compound, space group, system, method, remark, result
Mg, Fm-3m, dilute limit of Zr doping, ML-r2SCAN meta-GGA, -, heat of solution from its element 0.59 eV
Bi2MgS4, Fd-3m, hydrogen in an interstitial position, "an ML model of the study of a defect (r²SCAN+rVV10, against HSE06's band edges)", further charges may be stable, "defect's formation energy in mid-gap, under the growth that favours it 1.11 eV"
orthorhombic La2TiO5, -, "neodymium substituting for lanthanum, in the growth that favours it most", ML-r²SCAN with HSE06 band edges, further charges may be stable, formation energy with Fermi level in mid gap 0.11 eV
Au3IrSn, Cmcm, (011) surface, ML-r2SCAN meta-GGA, -, surface energy 0.92 J/m2
amorphous Si84Mg11Ta5 oxide, -, -, ML-r2SCAN meta-GGA, a learned potential made the glass, static dielectric constant 4.69
Si4PdAg3, Pmm2, -, ML-r2SCAN meta-GGA, -, plasma frequency 5.25 eV
CePu4O10, I4/mmm, "(101) surface, from the bulk band edges", ML-r²SCAN+U, -, ionization energy 5.65 eV
amorphous Sn67Al33 oxynitride with 12% N, -, -, ML-r²SCAN+rVV10, a learned potential made the glass, formation energy -2.02 eV/atom
Ba3MgS4, Pmn21, antisite sulfur on the magnesium sublattice, ML-HSE06 hybrid DFT, further charges may be stable, transition level above valence band (+1/0) 0.81 eV
Sr2SnO4, I4/mmm, "Sr and Sn on each other's sites, charge: 0", ML-r2SCAN meta-GGA, -, energy to exchange two nearby atoms 4.70 eV
Rh(111)/4H-type SiC(10−10) stack, -, -, ML-r²SCAN+rVV10 with HSE06 band edges, -, electron barrier 1.89 eV
melt-quenched amorphous As31Te27In21Se21, -, -, ML-r2SCAN meta-GGA, a learned potential made the glass, static dielectric constant 20.2
BaSrMn3O8, C2/c, -, ML-HSE06 hybrid DFT, -, estimated band gap 3.45 eV
melt-quenched amorphous SiO2-SnO2-Y2O3 (molar ratio 59.5:32.4:8.1), -, -, ML-r²SCAN+rVV10, a learned potential made the glass, formation energy -2.67 eV/atom
V4MoS8, Cm, (10-1) surface, ML-DFT (PBEsol), -, work function 5.15 eV
TiN(100)/single-layer ZrS2 contact, -, -, ML-r²SCAN+rVV10 with HSE06 band edges, this method failed a lab check, electron barrier 0.28 eV